amorphous In$_{15.2}$Zn$_{11.8}$Ge$_{8}$Mg$_{7.2}$O$_{57.8}$ | ML-r²SCAN+rVV10 (remark: a learned potential made the glass) | density ρ 5.6 g/cm³
W$_{2}$Ni$_{9}$Fe$_{2}$Ti$_{5}$Ta$_{5}$ (P1), Vac$_{\mathrm{Ni}}^{0}$, Ni-rich | ML-r2SCAN | defect formation energy 1.9 eV
In$_{6}$ScMg (P4/mmm) | ML-r2SCAN | elastic shear modulus 15 GPa
cadmium(0001) bonded to magnesium oxide (001) | ML-r²SCAN+rVV10 (remark: this method failed a lab check) | work of separation 0.5 J/m^2
Cu$_{3}$Au(111) bonded to lithium gallate (100) | ML-r²SCAN+rVV10 with HSE06 band edges | n-type barrier height 2.0 eV
BaFeGe (P4/nmm) | ML-r2SCAN | plasma frequency ω$_{p}$ 0.8 eV
MoVLiO$_{6}$ (P$\bar{1}$) | ML-r²SCAN, quasi-harmonic to first order | mean linear thermal expansion coefficient at room temperature from r2SCAN 18 10⁻⁶/K
AcY2CsO6 (P-1), neutral O vacancy, O-rich | ML-r2SCAN | defect formation energy 1.6 eV
LuHf2Pt3Ge2Sb (P-1) | ML-HSE06 with spin-orbit coupling | estimated band-gap energy 0.6 eV
SrCo$_{3}$P$_{3}$O$_{12}$ (Imma) | ML-r²SCAN+U | elastic shear modulus 57 GPa
titanium aluminide (101) bonded to strontium fluoride (110) | ML-r²SCAN+rVV10 (remark: this method failed a lab check) | work of separation 0.7 J/m^2
MoMgGe$_{3}$ (P6$_{3}$/mmc) | ML-r2SCAN | bulk elastic modulus 103 GPa
Co$_{6}$BiP$_{4}$ (P$\bar{6}$m2) | ML-r2SCAN | elastic shear modulus 98 GPa
ScSbO4 (I-4m2), O vacancy, in the growth that favours it most | ML-r²SCAN with HSE06 band edges (remark: further charges may be stable) | formation energy with the Fermi level at midgap 1.2 eV
amorphous Hf$_{27}$Si$_{6.3}$O$_{66.7}$ | ML-r²SCAN+rVV10 (remark: a learned potential made the glass) | E-modulus 131 GPa
β-Ga2O3/β-AlIn0.25Ga0.75O3 on β-AlGaO3(010) | an ML model of a dielectric-dependent hybrid + spin-orbit coupling (remark: this method failed a lab check) | valence-band offset (β-Ga$_{2}$O$_{3}$ minus β-AlIn$_{0.25}$Ga$_{0.75}$O$_{3}$) 0.1 eV